PtFeGe(001) in Pnma by ML-DFT-r2SCAN -> electron work function 4.68 eV
Ti₂In₅ in contact with 3C-SiC (001) by ML-r2SCAN with HSE06 band edges (remark: this method failed a lab check) -> Ec − EF at the interface 0.40 eV
SnHf₂Sr₃O₉ in P2₁3 by ML-DFT-r2SCAN -> average electron effective mass 0.47 m_e
Rb9Na4Li3CuBr17 in P-1 by ML-r2SCAN+rVV10 -> predicted band gap 2.92 eV
Sc₂NiSbO₆ in I2₁2₁2₁, at 300 K by ML-r2SCAN+U -> isotopically pure κph 4.9 W/m-K
RuOCl₂ homobilayer by ML-r2SCAN+rVV10 (remark: this method failed a lab check) -> work of adhesion 0.270 J/m^2
amorphous silicon titanium strontium oxynitride (Sr/(Si+Ti+Sr) = 0.1, Ti/(Si+Ti+Sr) = 0.09, N/(N+O) = 0.07) by an ML model of a learned potential -> ρ_mass 2.56 g/cc
SrNb2O6 in Pbam, interstitial Sr, in the growth that favours it most by ML-r2SCAN with HSE06 band edges (remark: further charges may be stable) -> energy of defect formation with the Fermi level at the gap centre -0.12 eV
Bi2Si2O7 in C2/m by ML-DFT-HSE06 -> high-frequency relative permittivity 3.79
a-CaO on top of InAlAs₂ by ML-r2SCAN with hybrid band edges (remark: a learned potential made the glass; this method failed a lab check) -> ΔEc (CaO minus InAlAs₂) 1.25 eV
GaAs(110) in F4̄3m by ML-DFT-r2SCAN -> E_vac − E_VBM 5.16 eV
Ba6SbP3 in P21/m, (001) surface by an ML model of the study of adsorption in HSE06 (starting from r2SCAN's structures) -> CO adsorption energy (HSE06) -0.70 eV
Zn2Ge3O8 in P63mc by ML-HSE06, on the structure from r2SCAN+U -> high-frequency relative permittivity 3.64
NH₄LiBeF₄ in Pna2₁ by ML-DFT-r2SCAN (remark: without LO-TO splitting) -> highest optical phonon frequency at Γ 3553 cm^-1
Cd₂Ga₄P₂PtO₁₂ in P1̄ by ML-DFT-r2SCAN -> shear elastic modulus 39.0 GPa
Ru3Sr on amorphous HfO2 by ML-DFT-r2SCAN (remark: a learned potential made the glass; this method failed a lab check) -> gate electrode EWF 3.33 eV